Machine-learning estimates (not calculations):

Calculations on a (11-20)-oriented surface of Mg4CdTe4Se (R3m, no. 160) with ML-r2SCAN+rVV10 yield an ionization potential of 5.91 eV.

Calculations on a (100)-oriented surface of CuScSnSe4 (I-4, no. 82) with ML-r2SCAN yield an ionization potential of 5.83 eV.

With ML-r2SCAN, we obtain for a (001)-oriented surface of Mg2CdPb3F12 (P1, no. 1) an ionization potential of 7.30 eV.

With ML-r2SCAN+rVV10, we obtain for the (001) surface of Hg3ZnSe4 (I-42m) an ionization potential of 5.57 eV.

Calculations on the (001) surface of NiZn(NH2)I3 (P21) with ML-r2SCAN yield an ionization potential of 5.85 eV.

Calculations on a (010)-oriented surface of magnesium orthoarsenate (Cmce, no. 64) with ML-r2SCAN yield an ionization potential of 7.57 eV.

Calculations on a (102)-oriented surface of LiAgHg2I4 (I-42m, no. 121) with ML-r2SCAN yield an ionization potential of 5.98 eV.

With ML-r2SCAN, we obtain for a (105)-oriented surface of PbMn2Ta2O9 (I4/mmm, no. 139) an ionization potential of 5.35 eV.

Calculations on a (110)-oriented surface of Li2Hf3O6(O2) (P2_1/m, no. 11) with ML-r2SCAN yield an ionization potential of 6.10 eV.

Calculations on the (001) surface of Sn(NbO4)F (P4/n) with ML-r2SCAN yield an ionization potential of 9.00 eV.

With ML-r2SCAN+rVV10, we obtain for a (041)-oriented surface of Na2Mg3F8 (Cmcm, no. 63) an ionization potential of 8.14 eV.

Calculations on a (130)-oriented surface of KLiThTe3 (Cmcm, no. 63) with ML-r2SCAN+rVV10 yield an ionization potential of 4.91 eV.

With ML-r2SCAN, we obtain for a (210)-oriented surface of BaSi2Lu2O8 (Pnma, no. 62) an ionization potential of 6.07 eV.

Calculations on a (110)-oriented surface of rubidium indium diselenide (I4/mcm, no. 140) with ML-r2SCAN+rVV10 yield an ionization potential of 3.53 eV.

Calculations on a (121)-oriented surface of PrAlSeS2 (Pnma, no. 62) with ML-r2SCAN+rVV10 (remark: 4f levels left out) yield an ionization potential of 5.97 eV.

Calculations on a (010)-oriented surface of K2AgNbSe4 (Fddd, no. 70) with ML-r2SCAN+rVV10 yield an ionization potential of 5.16 eV.

Calculations on a (100)-oriented surface of CsKTa2Te2O12 (C222_1, no. 20) with ML-r2SCAN yield an ionization potential of 6.36 eV.

With ML-r2SCAN, we obtain for a (100)-oriented surface of Ca4GeSnO8 (F-43m, no. 216) an ionization potential of 5.36 eV.

Calculations on a (001)-oriented surface of CaSnTe2 (P4/nmm, no. 129) with ML-r2SCAN+rVV10 yield an ionization potential of 4.44 eV.

Calculations on a (10-11)-oriented surface of Cs3OBr (P6_3/mmc, no. 194) with ML-r2SCAN+rVV10 yield an ionization potential of 2.18 eV.

With ML-r2SCAN, we obtain for a (100)-oriented surface of kesterite Ag2CdSnS4 an ionization potential of 5.92 eV.

Calculations on a (110)-oriented surface of NaKZnHfO4 (I-4, no. 82) with ML-r2SCAN+rVV10 yield an ionization potential of 4.65 eV.

Calculations on the (105) surface of Ba2MnCd2P2O2 (I4/mmm) with ML-r2SCAN yield an ionization potential of 2.93 eV.

Calculations on the (001) surface of C7H3F3O2 (P21/c) with ML-r2SCAN+rVV10 yield an ionization potential of 6.16 eV.

With ML-r2SCAN+rVV10, we obtain for a (001)-oriented surface of chromium(VI) oxide (P4/nmm, no. 129) an ionization potential of 8.31 eV.

Calculations on a (101)-oriented surface of C8H6O4 (P2_1/c, no. 14) with ML-r2SCAN yield an ionization potential of 6.20 eV.

Calculations on the (20-1) surface of Rb3BiTe3 (C2/c) with ML-r2SCAN+rVV10 yield an ionization potential of 4.09 eV.

With ML-r2SCAN, we obtain for a (100)-oriented surface of Ba5Tl4Cu6Sn5S20 (C2/c, no. 15) an ionization potential of 4.48 eV.

With ML-r2SCAN+rVV10, we obtain for a (10-11)-oriented surface of LiNpSe2 (R-3m, no. 166) an ionization potential of 4.07 eV.

Calculations on a (101)-oriented surface of Ba2ZnSi2O7 (P-42_1m, no. 113) with ML-r2SCAN yield an ionization potential of 5.42 eV.

Calculations on the (010) surface of Sm3Mo2W4Au3O24 (P2/c) with ML-r2SCAN (remark: 4f levels left out) yield an ionization potential of 6.47 eV.

Calculations on the (010) surface of C7H7N3 (Pca21) with ML-r2SCAN yield an ionization potential of 5.28 eV.